Estimated by a model fitted to DFT

Crystal, Functional, Remark, Work of separation [J/m²]
SrMg(100) (Pm-3m) on Ti5Si3(10-10) (P6_3/mcm), ML-predicted r²SCAN+rVV10, -, 2.3
LaNi2(111) (Fd-3m) on Tl(0001) (P6_3/mmc), ML-predicted r²SCAN+rVV10, -, 1.7
Fm-3m Cs2PtCl6(100) on Fm-3m BaS(100), ML-predicted r²SCAN+rVV10, -, 0.2
Pbcn V2C(010) on P63/mmc Hf2S(0001), ML-predicted r²SCAN+rVV10, -, 4.7
Mg3Sb2(10-11) (P-3m1) on PbTe(111) (Fm-3m), ML-predicted r²SCAN+rVV10, -, 0.7
TaSi2(10-10) (P6_422) on CdSnP2(110) (I-42d), ML-predicted r²SCAN+rVV10, this method failed a lab check: work of separation, 2
YSi2(10-10) (P6/mmm) on MgB2(10-11) (P6/mmm), ML-predicted r²SCAN+rVV10, -, 2
ScSb(100) (Fm-3m) on Pt3Si(11-1) (C2/m), ML-predicted r²SCAN+rVV10, -, 2.2
Al(001) on LiF(110) (rock salt structure), ML-predicted r²SCAN+rVV10, this method failed a lab check: a work of adhesion's change between two substrates, 0.4
I4/mmm ZrAl3(001) on F-43m ZnS(110), ML-predicted r²SCAN+rVV10, this method failed a lab check: work of separation, 1.1
CoSn2(101) (I4/mcm) on Mo(100) (Im-3m), ML-predicted r²SCAN+rVV10, -, 3.6
P6/mmm LaZn5(10-10) on Fm-3m InTe(100), ML-predicted r²SCAN+rVV10, -, 1.6
Fm-3m VN(100) on I-4 Cu2ZnSnSe4(100), ML-predicted r²SCAN+rVV10, this method failed a lab check: work of separation, 0.8
Y(0001)/IrO2(110) interface, ML-predicted r²SCAN+rVV10, "this method has passed no lab check, and failed one on pairs that react", 5.9
GeTe(100) (Fm-3m) on Sr2Ge(001) (Pnma), ML-predicted r²SCAN+rVV10, -, 1.2
RuAl(110)/TiSi-terminated Ti5Si3(0001) interface, ML-predicted r²SCAN+rVV10, "this method has passed no lab check, and failed one on pairs that react", 4.2
TaS3(10-1) (P2_1/m) on Pt2Si3(0001) (P6_3/mmc), ML-predicted r²SCAN+rVV10, -, 0.8
LuPd(100) (Pm-3m) on BaTiO3(010) (Amm2), ML-predicted r²SCAN+rVV10, this method failed a lab check: work of separation, 2.7
PdGe(101) (Pnma) on Mg(0001) (P6_3/mmc), ML-predicted r²SCAN+rVV10, -, 2.1
Cu3Sn(100) (Pmmn) on Ta2GaC(0001) (P6_3/mmc), ML-predicted r²SCAN+rVV10, -, 3.7
Pt(110) (Fm-3m) on Ru2B3(10-10) (P6_3/mmc), ML-predicted r²SCAN+rVV10, -, 4.5
La(001)/YB2(10−11) interface, ML-predicted r²SCAN+rVV10, "this method has passed no lab check, and failed one on pairs that react", 2.1
YCo5(11-21) (P6/mmm) on KCl(110) (Fm-3m), ML-predicted r²SCAN+rVV10, this method failed a lab check: work of separation, 0.7
In(001) (I4/mmm) on Ti3Al(10-10) (P6_3/mmc), ML-predicted r²SCAN+rVV10, -, 2.7
FeB(001) (Pnma) on RbAlF4(100) (P4/mbm), ML-predicted r²SCAN+rVV10, this method failed a lab check: work of separation, 0.4
P-6m2 WC(10-10) on R-3m PtCoO2(01-12), ML-predicted r²SCAN+rVV10, -, 3
P21/c TaON(100) on Fm-3m LiI(111), ML-predicted r²SCAN+rVV10, -, 0.5
Ga(111) (Cmce) on NiSi(111) (Pnma), ML-predicted r²SCAN+rVV10, -, 2.8
Dy2O2Te(103) (I4/mmm) on SnSb2Te4(0001) (R-3m), ML-predicted r²SCAN+rVV10, -, 0.3
Co(111) (Fm-3m) on Mo(110) (Im-3m), ML-predicted r²SCAN+rVV10, -, 5.2
Ta2C(01-11) (P-3m1) on Au(110) (Fm-3m), ML-predicted r²SCAN+rVV10, -, 3
V3S(100) (I-42m) on InTe(110) (Fm-3m), ML-predicted r²SCAN+rVV10, -, 2.1